We used a machine-learned model to estimate what the named method would give for every value below; these are not calculations or measurements. Some random noise has been added.

With ML-predicted r2SCAN+rVV10, the relaxed work of separation (cost per unit area of detaching the film, with the impurity on the more favourable face) for the CuPd(110)/RuO$_{2}$(100) junction incorporating aluminum impurities at 3.1e14 cm⁻² (remark: this method has passed no lab check, and failed one on pairs that react) is 1.8 J/m^2.
For reference, the ML-predicted r2SCAN+rVV10 relaxed interfacial work of separation for Hf-terminated SrHfO$_{3}$(101) coated with V(110), with chlorine at 6.0 atoms per nm² at the boundary (remark: this method failed a lab check: a work of adhesion's change between two substrates) is 0.5 J/m^2.
The ML-predicted r2SCAN+rVV10 functional places the relaxed work of separation (impurity left on the energetically preferred surface) for the Sn(100)-on-LaGaO$_{3}$(120) interface carrying 1 ML of sulfur (remark: this method failed a lab check: a work of adhesion's change between two substrates) at about 0.6 J/m^2.
In the case of the Pb(001)/TiO2-terminated SrTiO$_{3}$(001) boundary decorated with aluminum at 1.11 monolayer coverage (remark: this method failed a lab check: a work of adhesion's change between two substrates), the impurity-modified work of separation from ML-predicted r2SCAN+rVV10 is 1.3 J/m^2.
The ML-predicted r2SCAN number for the film-substrate work of separation (including relaxation, with the impurity remaining on the surface where it is more stable) of Au(111) on W$_{2}$C(111) with 1.0e15 fluorine atoms per square centimetre where the two meet (remark: not checked against measurements) is about 0.2 J/m^2.
If ML-predicted r2SCAN+rVV10 is used for the Rh(111)/ZnO(10$\bar{1}$0) stack with sulfur impurities at 9.9e14 cm⁻² between the layers (remark: this method failed a lab check: a work of adhesion's change between two substrates), the resulting work of separation is 0.6 J/m^2.
The short answer is that the ML-predicted r2SCAN+rVV10 interfacial work of separation (both surfaces relaxed, impurity retained by the one that binds it more strongly) for the Tl(0001)-on-BaWO$_{4}$(001) interface carrying carbon at a dose of 1.0e15 cm^-2 (remark: this method failed a lab check: a work of adhesion's change between two substrates) is 0.3 J/m^2.
Our ML-predicted r2SCAN+rVV10 estimate of the work of separation (relaxed separated slabs minus the joined interface, per unit area, with the impurity on its preferred side) for the Ru(0001)/B-terminated HfB$_{2}$(0001) interface with 6.7 atoms of boron per square nanometre (remark: this method has passed no lab check, and failed one on pairs that react) is 4.00 J/m^2.
The short answer is that the ML-predicted r2SCAN relaxed separation work (lower of the values for leaving the impurity on the film or on the substrate) for an interface holding 1.1e15 atoms/cm² of magnesium between Ni(001) and baddeleyite-structured HfO$_{2}$(001) (remark: not checked against measurements) is about 1.4 J/m^2.
Q: What is the ML-predicted r2SCAN work of separation for an overlayer of AgMg(110) on Mg-terminated MgB$_{2}$(0001) with fluorine at a coverage of 0.92 ML at the buried interface (remark: not checked against measurements)? A: 0.22 J/m^2.
